Estimated by a model fitted to DFT

According to estimated r2SCAN+rVV10, cubic SrHg(111) covered by trigonal IrGe4(0001) has a work of separation of 2.01 J/m².

According to estimated r2SCAN+rVV10, rhombohedral Bi3Se4(0001) covered by tetragonal molybdenum dioxide (100) has a work of separation of 0.26 J/m².

According to estimated r2SCAN+rVV10, cubic aluminum(100) covered by tetragonal TaNi2(112) has a work of separation of 4.12 J/m².

According to estimated r2SCAN+rVV10, Fd-3m LaPt2(111) on Pm-3n V3Si(110) has a work of separation of 3.65 J/m².

At the estimated r2SCAN+rVV10 level, monoclinic gadolinium niobate (110) covered by tetragonal molybdenum disilicide (001) (remark: this method failed a lab check: work of separation) shows a work of separation of 1.03 J/m².

According to estimated r2SCAN+rVV10, cubic niobium-tin(111) covered by monoclinic tantalum ditelluride (20-1) has a work of separation of 2.06 J/m².

At the estimated r2SCAN+rVV10 level, thallium(0001) on top of C54-structured titanium disilicide (010) (remark: this method has passed no lab check, and failed one on pairs that react) shows a work of separation of 1.23 J/m².

According to estimated r2SCAN+rVV10, P213 PdGa(100) on Fm-3m Ir(100) has a work of separation of 3.91 J/m².

According to estimated r2SCAN+rVV10, tetragonal Ba2ZnN2(001) covered by cubic aluminum(100) (remark: this method failed a lab check: work of separation) has a work of separation of 1.18 J/m².

At the estimated r2SCAN+rVV10 level, P63/mmc Sm(0001) on Pnma Sr2Ge(001) (remark: this method failed a lab check: work of separation) shows a work of separation of 1.28 J/m².

According to estimated r2SCAN+rVV10, P21/m HfTe3(001) on Im-3m Cr(100) has a work of separation of 1.44 J/m².

According to estimated r2SCAN+rVV10, hexagonal copper(I) iodide (11-20) covered by rhombohedral RbLuO2(10-14) has a work of separation of 0.57 J/m².

At the estimated r2SCAN+rVV10 level, orthorhombic nickel monosilicide (001) covered by cubic gadolinium antimonide (100) shows a work of separation of 1.8 J/m².

At the estimated r2SCAN+rVV10 level, rhombohedral Pt2Te3(0001) covered by tungsten(111) (Pm-3n) shows a work of separation of 2.76 J/m².

At the estimated r2SCAN+rVV10 level, trigonal neodymium oxide (0001) covered by hexagonal pentatitanium trisilicide (0001) (remark: this method failed a lab check: work of separation) shows a work of separation of 1.94 J/m².

At the estimated r2SCAN+rVV10 level, Pnma IrGe(011) on I4/mcm TlInTe2(100) (remark: this method failed a lab check: work of separation) shows a work of separation of 0.79 J/m².

At the estimated r2SCAN+rVV10 level, monoclinic lead sesquioxide (100) covered by tetragonal Sr2ZnN2(001) shows a work of separation of 1.03 J/m².

At the estimated r2SCAN+rVV10 level, P21/c LaTaO4(001) on F-43m YNiSb(110) shows a work of separation of 1.31 J/m².

According to estimated r2SCAN+rVV10, orthorhombic platinum tetrafluoride (100) covered by cubic copper(111) (remark: this method failed a lab check: work of separation) has a work of separation of 1.64 J/m².

At the estimated r2SCAN+rVV10 level, cubic zinc telluride (111)A covered by cubic TbHg(111) (remark: this method failed a lab check: work of separation) shows a work of separation of 1.78 J/m².

At the estimated r2SCAN+rVV10 level, rhombohedral calcium carbonate (10-14) covered by hexagonal ruthenium(0001) (remark: this method failed a lab check: work of separation) shows a work of separation of 0.8 J/m².

At the estimated r2SCAN+rVV10 level, cubic Co2MnGa(100) covered by cubic lanthanum monotelluride (100) shows a work of separation of 2.09 J/m².

At the estimated r2SCAN+rVV10 level, F-43m YPtSb(100) on F-43m HoNiSb(110) shows a work of separation of 1.84 J/m².

At the estimated r2SCAN+rVV10 level, P63/mmc Pt2Si3(0001) on Fd-3m Si(110) (remark: this method failed a lab check: work of separation) shows a work of separation of 2.54 J/m².